Machine-learning estimates, not calculations

{"compound": "monoclinic tantalum diarsenide (20-1)/tetragonal boron arsenate (100)", "method": "ML-r2SCAN+rVV10", "remark": "this method failed a lab check: work of separation", "work of separation [J/m²]": 0.4}
{"compound": "P4/mmm Sr2Nb5O9(001) on C2/m Hf2Te(001)", "method": "ML-r2SCAN+rVV10", "work of separation [J/m²]": 1.1}
{"compound": "Fm-3m AcH2(111) on R-3m Pt3Te4(0001)", "method": "ML-r2SCAN+rVV10", "work of separation [J/m²]": 1.8}
{"compound": "orthorhombic antiperovskite Sr3SiO (001)/cubic strontium zirconate (110)", "method": "ML-r2SCAN+rVV10", "work of separation [J/m²]": 0.7}
{"compound": "cubic barium telluride (100)/orthorhombic dicalcium stannide (100)", "method": "ML-r2SCAN+rVV10", "work of separation [J/m²]": 0.8}
{"compound": "α-Ti3AlC2 (0001)/trigonal tantalum hemicarbide (0001)", "method": "ML-r2SCAN+rVV10", "work of separation [J/m²]": 5.4}
{"compound": "R-3m Y2C(10-14) on Fm-3m HfN(100)", "method": "ML-r2SCAN+rVV10", "work of separation [J/m²]": 2}
{"compound": "bcc tungsten (110)/zircon-type NbBO4 (110)", "method": "ML-r2SCAN+rVV10", "remark": "this method failed a lab check: work of separation", "work of separation [J/m²]": 2.5}